Approximate values: calculated results with some random noise added.

The metastable (+4/+3) transition level below the conduction band obtained with approximate HSE06 for oxygen-site nitrogen next to the aluminum vacancy in α-Al2O3 (R-3c) (remark: N_O–v_Al can rearrange into a lower defect) is about 6.37 eV.
For silicon-site boron next to a silicon antisite on the hafnium site in HfSiO4 (I41/amd) (remark: the host may rearrange around B_Si–Si_Hf(+2)), the approximate HSE06 metastable (+2/+1) double donor level below the conduction band is 6.71 eV.
Applied to Mg on Hf's site next to S on O's site in monoclinic HfO2 (P21/c) (remark: Mg_Hf–S_O(+6) may not be converged), approximate HSE06 gives the metastable (+6/+5) transition level below the conduction band as about 2.37 eV.
With exchange and correlation described by approximate HSE06, the metastable (+2/+1) double donor level below the conduction band for gallium-site indium next to oxygen-site sulfur in monoclinic Ga2O3 is about 2.4 eV.
Density functional theory with approximate HSE06 puts the metastable (-1/-2) double acceptor level below the conduction band for In on Hf's site next to Sn on Hf's site in monoclinic HfO2 (P21/c) at 0.33 eV.
The approximate HSE06 prediction for the metastable (+4/+3) transition level below the conduction band of an oxygen divacancy in bixbyite In2O3 is about 0.81 eV.
For a system consisting of nitrogen-site carbon next to nitrogen-site fluorine in hexagonal GaN, the approximate HSE06 metastable (0/-1) acceptor level below the conduction band is about -0.1 eV.
The table lists the approximate HSE06 metastable (0/-1) acceptor level below the conduction band for a vacancy of O next to a vacancy of O in HfO2 (Pca21) as 1.4 eV.
We report the approximate HSE06 metastable (-3/-4) transition level below the conduction band for Ge on Al's site next to a vacancy of Al in α-Al2O3 (R-3c) (remark: Ge_Al–v_Al(-4) may not be converged; Ge_Al–v_Al can rearrange into a lower defect) as about 1.7 eV.
Checked the approximate HSE06 metastable (0/-1) acceptor level below the conduction band for aluminum-site carbon next to the oxygen vacancy in alpha-Al2O3 (R-3c) (remark: C_Al–v_O(-1) can rearrange into a lower defect; C_Al–v_O can rearrange into a lower defect) and got about 3.91 eV.
The entry for silicon-site germanium in beta-Si3N4 records the approximate HSE06 metastable (-1/-2) double acceptor level below the conduction band as 1.66 eV.
Approximate HSE06 predicts the metastable (0/-1) acceptor level below the conduction band for C on O's site next to Sr on Hf's site in monoclinic HfO2 (P21/c) to be 2.47 eV.
